crystal  space group  method  result
MnSrF6  R-3  ML-r2SCAN+U  bulk modulus 18.5 GPa
Hf5GaIn3  P63/mcm  ML-GGA-PBEsol  formation energy -0.32 eV/atom